Compound  Space group  Functional  Result
monolayer MoS2 on Y(0001)  -  ML-r²SCAN+rVV10  rigid work of separation 2.1 J/m^2
orthorhombic AuRb3Te (001)  Pnma, No. 62  ML-r²SCAN  ionization energy 3.3 eV